Output of a DFT surrogate

- Ba2ZrTiO6 in Fm-3m, Nb on Zr's site: ML-r2SCAN with HSE06 band edges (remark: further charges may be stable) (0/1-) charge transition level above the VBM 3.76 eV
- Y$_{5}$AlSi$_{6}$O$_{21}$ in #5: ML-r²SCAN estimated band gap E$_{g}$ 5.59 eV
- lanthanum manganese oxide (La$_{2}$Mn$_{2}$O$_{7}$) in #2: ML-r2SCAN+U shear modulus G 57 GPa
- cubic HfO$_{2}$(111) on top of cubic ZnGa$_{2}$O$_{4}$(111): ML-r2SCAN+rVV10 with HSE06 band edges valence band step from ZnGa$_{2}$O$_{4}$ to HfO$_{2}$ -0.72 eV
- amorphous Sb27As52Te21: ML-r2SCAN with HSE06's shift (remark: a learned potential made the glass; this method failed a lab check) estimated optical band gap (Tauc) 0.45 eV
- ZrLu on amorphous HfO2: ML-r²SCAN (remark: a learned potential made the glass) work of separation W$_{sep}$ without relaxation 3.91 J/m^2
- nickel platinum telluride (Ni$_{3}$Pt$_{2}$Te) in #129, (001) surface: ML-r²SCAN electron work function 4.26 eV
- cubic YB$_{12}$(111)/rhombohedral RbTmO$_{2}$(10$\bar{1}$4) junction, coincidence cell 2: ML-r2SCAN+rVV10 (remark: this method failed a lab check) work of separation per unit area 1.43 J/m^2
- Sr-Ir-Zn compound Sr$_{2}$IrZn$_{2}$ in #12: ML-r²SCAN estimated band gap E$_{g}$ 0.00 eV
- Sc$_{5}$PSe$_{5}$ in #12: ML-r2SCAN+rVV10 estimated band gap E$_{g}$ 0.00 eV
- non-crystalline Hf–H (96 at.% Hf and 4 at.% H, 2.226 g/cc): ML-r2SCAN+rVV10 (remark: a learned potential made the glass) E$_{form}$ 0.20 eV per atom
- ordered Al$_{4}$Si$_{0.5}$Ge$_{0.5}$Te$_{2}$S$_{6}$ in #123: ML-r2SCAN+rVV10 B$_{0}$ 41.2 GPa